Pr2 S5 Zr1 (space group Pnma) / ML-DFT-r2SCAN / electron effective mass: 0.79 m_e
Sr7GeN6 (space group Pbcn) / ML-DFT-r2SCAN / electron effective mass: 0.30 m_e
PdB2S4O16 (space group P-1) / ML-r2SCAN+rVV10 / electron effective mass: 30 m_e
Ba2 Ga1 H7 O7 (space group C2/c) / ML-DFT-r2SCAN / electron effective mass: 0.45 m_e
As24 Ba11 Ca3 Ce12 N2 Ra1 (space group P-1) / ML-r2SCAN+rVV10 / electron effective mass: 27.3 m_e
F4 Hg1 K1 Rb1 (space group I4mm) / ML-DFT-r2SCAN / electron effective mass: 0.62 m_e
Ce1 Cl4 H2 Y1 (space group P-6m2) / ML-r2SCAN+rVV10 / electron effective mass: 34 m_e
F6 In1 Sb1 (space group R-3) / ML-r2SCAN+rVV10 / electron effective mass: 0.91 m_e
Cu3NiCl8 (space group C2/m) / ML-r2SCAN+U+rVV10 / electron effective mass: 9.5 m_e
Cl8 In2 K1 Na1 (space group I-4m2) / ML-r2SCAN+rVV10 / electron effective mass: 0.60 m_e
BaAuRbSe3 (space group P21/m) / ML-r2SCAN+rVV10 / electron effective mass: 0.45 m_e
Ba2 Cs3 O14 Rb9 Zn6 (space group P-1) / ML-r2SCAN+rVV10 / electron effective mass: 0.42 m_e